Output of a DFT surrogate for materials that may not exist:

ML-hybrid DFT (HSE06) gives TlGd(CO3)2 (P-1) a reflectance R (hν < E_g) of 0.080.

ML-hybrid DFT (HSE06) predicts that ZnScNaSe3 (Cmcm) has a reflectance R (hν < E_g) of 0.175.

ML-r²SCAN+U and HSE06 predicts that SrNi2(PO4)2 (R-3) has a reflectance R (hν < E_g) of 0.076.

ML-hybrid DFT (HSE06) predicts that HAlO2 (Cc) has a reflectance R (hν < E_g) of 0.0606.

ML-r²SCAN+U and HSE06 predicts that FeIn2GaO6 (R3) has a reflectance R (hν < E_g) of 0.128.

ML-r²SCAN and r²SCAN+rVV10 gives Si3As4 (P-43m) a reflectance R (hν < E_g) of 0.328.

ML-DFT (r2SCAN) gives K7VCu4AgP7O28 (Pnma) a reflectance R (hν < E_g) of 0.070.

ML-hybrid DFT (HSE06) gives Rb2WSe4 (I-42m) a reflectance R (hν < E_g) of 0.131.

ML-DFT (r2SCAN) predicts that BaCaAg2As2 (C2) has a reflectance R (hν < E_g) of 0.323.

ML-DFT (r2SCAN) gives Na4ZrO4 (P-1) a reflectance R (hν < E_g) of 0.0598.

ML-DFT (r2SCAN) gives Ca2V2O7 (C2/c) a reflectance R (hν < E_g) of 0.089.

ML-hybrid DFT (HSE06) gives K2MnVF6 (Fm-3m) a reflectance R (hν < E_g) of 0.0389.

ML-r²SCAN+U and HSE06 gives Cd3Fe2Sn3O12 (Ia-3d) a reflectance R (hν < E_g) of 0.122.

ML-hybrid DFT (HSE06) predicts that Ra3Cu2Fe(CO3)6 (P-1) has a reflectance R (hν < E_g) of 0.070.

ML-hybrid DFT (HSE06) predicts that CoZr2O5 (Cmcm) has a reflectance R (hν < E_g) of 0.107.

ML-hybrid DFT (HSE06) gives Mg6SiO8 (C2/c) a reflectance R (hν < E_g) of 0.0651.

ML-hybrid DFT (HSE06) gives AgHoO2 (R-3m) a reflectance R (hν < E_g) of 0.117.

ML-hybrid DFT (HSE06) predicts that CaCdF4 (I4_1/a) has a reflectance R (hν < E_g) of 0.0435.

ML-hybrid DFT (HSE06) gives BaGe2O5 (C2/c) a reflectance R (hν < E_g) of 0.084.

ML-r²SCAN+U and HSE06 predicts that BaY2NiO5 (Immm) has a reflectance R (hν < E_g) of 0.115.

ML-hybrid DFT (HSE06) gives Ca3Y4O9 (R3) a reflectance R (hν < E_g) of 0.089.

ML-hybrid DFT (HSE06) predicts that CdMgSe2 (I-42d) has a reflectance R (hν < E_g) of 0.146.

ML-r²SCAN and r²SCAN+rVV10 gives MgIn4P4S (Pnma) a reflectance R (hν < E_g) of 0.233.

ML-hybrid DFT (HSE06) gives KAl3AgF18 (Pnma) a reflectance R (hν < E_g) of 0.0450.

ML-r²SCAN+U and HSE06 predicts that Tl2FeF5 (Fm-3m) has a reflectance R (hν < E_g) of 0.073.

ML-r²SCAN and r²SCAN+rVV10 gives BaAg2SiSe3S (P1) a reflectance R (hν < E_g) of 0.188.

ML-r²SCAN+U and PBEsol+U gives ZnFeO2 (R-3m) a reflectance R (hν < E_g) of 0.176.

ML-r²SCAN and HSE06 predicts that Sr2BeSi2O7 (P-42_1m) has a reflectance R (hν < E_g) of 0.0611.

ML-DFT (r2SCAN) gives Cs2LiLaF6 (Fm-3m) a reflectance R (hν < E_g) of 0.0440.

ML-hybrid DFT (HSE06) gives PtMoSeS3 (P-6m2) a reflectance R (hν < E_g) of 0.292.

ML-DFT (r2SCAN) gives Ba3MgSc2Sb2S12 (R3) a reflectance R (hν < E_g) of 0.197.

ML-hybrid DFT (HSE06) predicts that Sr2PH (R-3m) has a reflectance R (hν < E_g) of 0.169.